Machine-learning estimates, not calculations

1. R-3c Cr2O3(01-12) on R-3 BaSnF6(10-10): ML-estimated r²SCAN+rVV10 work of separation 0.77 J/m²
2. Pm-3m Pd3Sn(111) on R-3m Bi3Se4(0001): ML-estimated r²SCAN+rVV10 work of separation 1.07 J/m²
3. Fdd2 Y3Ge5(001) on P4mm BaTiO3(100): ML-estimated r²SCAN+rVV10 (remark: this method failed a lab check: work of separation) work of separation 1.26 J/m²
4. Fm-3m K2S(110)/Pbcn Rh2O3(001) stack: ML-estimated r²SCAN+rVV10 work of separation 1.6 J/m²
5. I-42m Cu2HgGeS4(001)/P4/nmm PrOCl(001) stack: ML-estimated r²SCAN+rVV10 work of separation 0.45 J/m²
6. Fm-3m NbN(100) on C2/m Sr2Ru3O10(10-1): ML-estimated r²SCAN+rVV10 work of separation 3.38 J/m²
7. P42/mnm TiO2(100)/F-43m InAs(110) stack: ML-estimated r²SCAN+rVV10 work of separation 0.3 J/m²
8. I4/mcm Cr5B3(112)/Cmc21 WP2(010) stack: ML-estimated r²SCAN+rVV10 work of separation 3.66 J/m²